At the ML-r²SCAN+rVV10 with HSE06 band edges level, Cu(001) on BeO(10−10) (wurtzite structure) shows an electron barrier of 5.17 eV.